Values estimated by a neural network for possibly hypothetical materials

Formula	Symmetry	System	Theory	Remark	Result
interface between Pt(001) and NaCl(110)	-	-	ML-r²SCAN+rVV10	this method failed a lab check	reversible work per unit area to separate the interface into two free surfaces 0.7 J/m2
tantalum titanium germanium oxide glass (Ti/(Ta+Ti+Ge) = 0.43, Ge/(Ta+Ti+Ge) = 0.13)	-	-	ML-DFT-r2SCAN	a learned potential made the glass	static relative permittivity ε_r 20
RaZrWO6	P-31c	Ra diffusion via vacancies, ion charge: 2, path: the easiest	ML-r²SCAN on a learned potential's paths	-	diffusion barrier 1.9 eV
LaCo6 (101) surface	C2/c	-	ML-DFT-r2SCAN	-	electron work function 3.6 eV
SrGaBiS2O2	P21/m	-	ML-DFT-r2SCAN	-	effective mass of electrons 0.7 m0
AlP (311) surface	F-43m	-	ML-DFT-r2SCAN	-	IP 5.6 eV
Sr2ScF7 (100) surface	P21/c	from the bulk band edges	ML-r²SCAN+rVV10	-	IP 8.3 eV
In0.3125Ga0.6875As0.4375Sb0.5625/In0.5625Al0.4375As0.75Sb0.25 heterojunction, (001) orientation, at the in-plane lattice constant of InAs	-	-	ML-HSE06+SOC	this method failed a lab check	valence-band offset (In0.3125Ga0.6875As0.4375Sb0.5625 minus In0.5625Al0.4375As0.75Sb0.25) 0.4 eV
Y2O2(O2)	C2/m	I_O center	ML-r²SCAN with HSE06 band edges	further charges may be stable	charge-state transition level (+1/0) referenced to the VBM 2.5 eV
In0.75Al0.25As/In0.375Al0.625As0.125Sb0.875 on GaSb(001)	-	-	ML-HSE06+SOC	this method failed a lab check	valence-band offset (In0.75Al0.25As minus In0.375Al0.625As0.125Sb0.875) -0.4 eV
Ba2ScNbO6	Fm-3m	Vac_O center	ML-r²SCAN with HSE06 band edges	further charges may be stable	charge-state transition level (0/-1) referenced to the VBM 4.1 eV
Si0.90625Ge0.09375/Al0.875Ga0.125As0.375Sb0.625 heterojunction, (110) orientation, at the in-plane lattice constant of Si0.25Ge0.75	-	-	ML-HSE06+SOC	this method failed a lab check	conduction-band offset (Al0.875Ga0.125As0.375Sb0.625 minus Si0.90625Ge0.09375) 0.0 eV
1L BiOI in contact with In(101)	-	-	ML-r²SCAN+rVV10 with HSE06 band edges	this method failed a lab check	electron Schottky barrier -0.4 eV
Ga12Ba	I4/mmm	-	ML-DFT-r2SCAN	-	estimated energy gap 0.0 eV
Li4Mn8Fe3AlO16	Pnma	-	ML-DFT-r2SCAN	-	m_h* 8 m0
germanium zinc oxide glass (Zn/(Ge+Zn) = 0.03)	-	-	ML-r²SCAN+rVV10	a learned potential made the glass	mass per unit volume 3.6 g/cm^3
Ta2WO8	Cm	Vac_O^{0} center, O-rich conditions	ML-DFT-r2SCAN	-	defect formation enthalpy ΔH_f 4.2 eV
AlTa3S9	P21/m	-	ML-DFT-r2SCAN	-	r2SCAN electronic dielectric constant 10
TiSn2O6	P-421m	interstitial Sn, in the growth that favours it most	ML-r²SCAN+rVV10 with HSE06 band edges	further charges may be stable	defect formation enthalpy with the Fermi energy at midgap 0.1 eV
YGa6/InAlAs2(001) stack	-	-	ML-DFT-r2SCAN	-	areal energy density of the interface -0.1 J/m2
P4/mmm TiAl(001) on P2/c ZnWO4(010)	-	-	ML-r²SCAN+rVV10 with HSE06 band edges	this method failed a lab check	electron Schottky barrier 0.3 eV
Ca2Nb2O7	C2/m	-	ML-DFT-HSE06	-	electronic contribution to the dielectric constant 3.2
Mn/ZrO2 interface	-	-	ML-DFT-r2SCAN	a learned potential made the glass	work of separation with slabs frozen at the interface geometry 3.0 J/m2
LaSiON glass (23.7 at.% La, 16.5 at.% Si, 42.5 at.% O and 17.3 at.% N)	-	-	ML-DFT-r2SCAN	a learned potential made the glass	formation energy -2.8 eV per atom